Machine-learning estimates, not calculations

Task: estimate the ML-estimated r2SCAN+rVV10 result for tetragonal RuO2 (100) on a monoclinic Ga2O3 (100) substrate (remark: this method failed a lab check: work of separation).
Answer: ideal work of separation 1.1 J/m2

Task: estimate the ML-estimated r2SCAN+rVV10 result for cubic Co2MnSi (111) on a trigonal Nd2O3 (0001) substrate (remark: this method failed a lab check: work of separation).
Answer: ideal work of separation 2.3 J/m2

Q: What does ML-estimated r2SCAN+rVV10 give for orthorhombic KAs (001) on a cubic Ag2O (100) substrate?
A: The ideal work of separation is 1.5 J/m2.

Task: estimate the ML-estimated r2SCAN+rVV10 result for Fm-3m NbN(100) on Cmcm YSi(001).
Answer: ideal work of separation 1.6 J/m2

Task: estimate the ML-estimated r2SCAN+rVV10 result for the Fe (110)/corundum-structured Ga2O3 (0001) interface (remark: this method failed a lab check: a work of adhesion's change between two substrates).
Answer: ideal work of separation 1.9 J/m2

Task: estimate the ML-estimated r2SCAN+rVV10 result for the Ru (0001)/SnO2 (101) interface (remark: this method failed a lab check: a work of adhesion's change between two substrates).
Answer: ideal work of separation 2.5 J/m2

Task: estimate the ML-estimated r2SCAN+rVV10 result for cubic Ta (100) on an orthorhombic Ba2ZnAs2 (010) substrate (remark: this method failed a lab check: work of separation).
Answer: ideal work of separation 2 J/m2

Task: estimate the ML-estimated r2SCAN+rVV10 result for the Fe (110)/SnO (001) interface (remark: this method failed a lab check: a work of adhesion's change between two substrates).
Answer: ideal work of separation 1.8 J/m2

Q: What does ML-estimated r2SCAN+rVV10 give for the Pd (001)/ZnGa2O4 (001) interface (remark: this method failed a lab check: a work of adhesion's change between two substrates)?
A: The ideal work of separation is 1.5 J/m2.

Task: estimate the ML-estimated r2SCAN+rVV10 result for tetragonal ZrO2 (001) on a rhombohedral PrAlO3 (01-12) substrate.
Answer: ideal work of separation 2 J/m2

Task: estimate the ML-estimated r2SCAN+rVV10 result for hexagonal YB2 (11-20) on an orthorhombic BaB2Se6 (001) substrate (remark: this method failed a lab check: work of separation).
Answer: ideal work of separation 2 J/m2

Task: estimate the ML-estimated r2SCAN+rVV10 result for hexagonal TiB2 (0001) on a tetragonal Zr3Si (100) substrate.
Answer: ideal work of separation 5.1 J/m2

Task: estimate the ML-estimated r2SCAN+rVV10 result for tetragonal BAsO4 (100) on a cubic LaAlO3 (110) substrate.
Answer: ideal work of separation 0.9 J/m2

Task: estimate the ML-estimated r2SCAN+rVV10 result for orthorhombic TaB (010) on an orthorhombic CoB (110) substrate.
Answer: ideal work of separation 5.5 J/m2

Q: What does ML-estimated r2SCAN+rVV10 give for tetragonal V5Si3 (101) on an orthorhombic TaNi3 (100) substrate?
A: The ideal work of separation is 4.9 J/m2.

Q: What does ML-estimated r2SCAN+rVV10 give for hexagonal CoSn (10-10) on a rhombohedral KDyS2 (10-14) substrate (remark: this method failed a lab check: work of separation)?
A: The ideal work of separation is 1.1 J/m2.